tetragonal OsCuSr2O6 in I4/mmm
functional: ML-r²SCAN
phonon free energy F_ph(200 K): 37 meV/atom

SnS in Pnma
functional: ML-r²SCAN
phonon free energy F_ph(200 K): -4 meV/atom

Sr3GaP3 in P63/m
functional: ML-r²SCAN
phonon free energy F_ph(200 K): 7 meV/atom

MgAlAsSe in R3m
functional: ML-r²SCAN
phonon free energy F_ph(200 K): 20 meV/atom

Sn2TiTe6 in C2/m
functional: ML-r2SCAN+rVV10
phonon free energy F_ph(200 K): -20 meV/atom

cubic ZnVC in I-43d
functional: ML-r²SCAN
phonon free energy F_ph(200 K): 51 meV/atom

monoclinic CdGd3Rb3Te7 in P2_1
functional: ML-r2SCAN+rVV10
phonon free energy F_ph(200 K): -28 meV/atom

orthorhombic CdGe2B2O8 in Pnma
functional: ML-r²SCAN
phonon free energy F_ph(200 K): 87 meV/atom